compound; space group; system; theory; remark; result
thorianite (ThO₂); -; -; ML-HSE06; -; high-frequency dielectric constant ε∞ 4.18
In0.75Ga0.25As0.6875P0.3125/ZnSe on GaAs(001); -; -; ML-HSE06 + SOC; this method failed a lab check; valence band offset of In₀.₇₅Ga₀.₂₅As₀.₆₈₇₅P₀.₃₁₂₅ with respect to ZnSe 0.98 eV
NiGePtC6N8; C2/m; -; ML-r2SCAN+rVV10; -; κL (avg., isotopically pure, 300 K, r2SCAN-BTE) 2.55 W/mK
Li₂EuSiSe₄; I-42m; calculated at 300 K; ML-r2SCAN; -; κ_lat without phonon-isotope scattering 2.03 W/mK
BaCo₄O₈; R-3m; -; ML-r2SCAN+U and HSE06; -; high-frequency dielectric constant ε∞ 5.32
Ca₄NdO₅; C2/m; -; ML-r2SCAN; without LO-TO splitting; highest optical phonon frequency at Γ 475 cm-1
75.4HfO₂–10.5TiO₂–4.7Ta₂O₅–9.4SiO₂ glass (mol%); -; -; ML-r2SCAN+rVV10; a learned potential made the glass; modulus of elasticity 133 GPa
amorphous Mo78B9Ta13; -; -; ML-r2SCAN; a learned potential made the glass; per-atom formation energy 0.21 eV per atom
Ga₄Sb₃P; P-43m; gallium vacancy migration, ion charge: 3, path: the easiest; ML-r2SCAN+rVV10 on a learned potential's paths; -; activation energy for migration 1.52 eV
amorphous As64Ta28Y8 oxynitride with 29% N; -; -; an ML model of a learned potential; -; specific mass 5.35 g/cm^3
LaIr₃B₂; P6/mmm; -; ML-r2SCAN; -; intrinsic resistivity at 300 K 50 μΩ·cm
Sr₁₈NiTi₆Ge₂O₃₆; Fmmm; -; ML-HSE06; -; predicted E_gap 2.37 eV